Properties of CoEr₂Ge₂
ML-estimated modulus of elasticity: 172 GPa
Furthermore, HfC₀.₇₇₄₃N₀.₀₉₅₇ exhibits an ML-estimated Young's modulus E of 439 GPa.
The ML-estimated tensile modulus of Ga₀.₀₈Cu₂Ge₀.₉₂Se₃ is 55 GPa.